LaOF (100) covered by NbAu$_{2}$ (10$\bar{1}$0) by ML-r²SCAN+rVV10 (remark: this method failed a lab check) => work of separation 1.80 J/m²
cubic GaN (110) covered by TiSi$_{2}$ (010) (Cmcm) by ML-r²SCAN+rVV10 (remark: this method failed a lab check) => work of separation 2.61 J/m²
Rb$_{2}$Se (110) covered by PtGeSe (010) by ML-r²SCAN+rVV10 (remark: this method failed a lab check) => work of separation 0.59 J/m²
R-3m Bi4Se3(0001) on I4/mcm Mo2B(001) by ML-r²SCAN+rVV10 (remark: this method failed a lab check) => work of separation 2.53 J/m²
ZnAl$_{2}$S$_{4}$ (110) covered by GaP (110) by ML-r²SCAN+rVV10 (remark: this method failed a lab check) => work of separation 0.65 J/m²
Fd-3m Pd13Te3(100) on Pm-3m FeCo(110) by ML-r²SCAN+rVV10 (remark: this method failed a lab check) => work of separation 3.59 J/m²
LiI (110) covered by Bi$_{12}$SiO$_{20}$ (110) by ML-r²SCAN+rVV10 (remark: this method failed a lab check) => work of separation 0.55 J/m²
Ba$_{5}$Sb$_{4}$ (100) covered by LuMg (100) by ML-r²SCAN+rVV10 (remark: this method failed a lab check) => work of separation 1.65 J/m²
Fm-3m Ag(111) on R-3m KPrO2(10-14) by ML-r²SCAN+rVV10 (remark: this method failed a lab check) => work of separation 0.69 J/m²
P-62m TaN(11-20) on P63/mmc SrIn2P2(0001), fit 2 by ML-r²SCAN+rVV10 (remark: this method failed a lab check) => work of separation 1.61 J/m²
Im-3m Cs(110) on P-4m2 InGaSb2(001) [zincblende (100)] by ML-r²SCAN+rVV10 (remark: this method failed a lab check) => work of separation 0.81 J/m²
cesium hexachloroplatinate (111) [Fm-3m] grown on silver(111) [Fm-3m] by ML-r²SCAN+rVV10 (remark: this method failed a lab check) => work of separation 0.61 J/m²